Estimates for ideal, clean interfaces

- PrH2(110)/ZrTe3(10-1) interface: ML-predicted r2SCAN+rVV10 work of separation 1.64 J/m²
- Im-3m Nb(100) on Cmcm SrSn(001): ML-predicted r2SCAN+rVV10 work of separation 1.96 J/m²